Approximate values from a learned model for possibly hypothetical materials:

BaMnSiO4 (Pnma) (T = 300 K) was studied in ML-r2SCAN+U, where its median relaxation time τ of the heat carriers equals 6 ps.